crystal  space group  system  method  formation energy [eV]
Mg3Si6P8  P4_332  neutral V_P defect, P-rich limit  ML-r2SCAN  2.79
Ta3PbN  Cmcm  neutral V_N defect, N-rich limit  ML-r2SCAN  2.61
Ru2Te3O10  Pna21  neutral O vacancy, O-rich  ML-r2SCAN  2.47
YCo12Ge6  R-3m  neutral V_Ge defect, Ge-rich limit  ML-r2SCAN  1.81
Ca7PbPt24O48  Cmmm  neutral O vacancy, O-rich  ML-r2SCAN  2.10
Mg2Pt3Co  R-3m  neutral Pt vacancy, Pt-rich  ML-r2SCAN  2.05
CaY7Ga11Pd4  P-6m2  neutral V_Ca defect, Ca-rich limit  ML-r2SCAN  2.56
SrAg2GeSe4  P3_121  neutral V_Se defect, Se-rich limit  ML-r2SCAN  1.62
HfZr3CN3  Pm-3m  neutral V_Zr defect, Zr-rich limit  ML-r2SCAN  3.57
calcium nitride  Ia-3  neutral V_Ca defect, Ca-rich limit  ML-r2SCAN  4.75
Al4GeSb2Te  I-42m  neutral Ge vacancy, Ge-rich  ML-r2SCAN+rVV10  3.28
Nd3Co3Ga  Cmcm  neutral Co vacancy, Co-rich  ML-r2SCAN  0.45